Estimated by a model fitted to DFT

compound, theory, remark, W_sep [J/m²]
Os (10-10) (P63/mmc) on top of Pb2O3 (10-1) (P21/c), ML-r2SCAN+rVV10, this method failed a lab check: work of separation, 3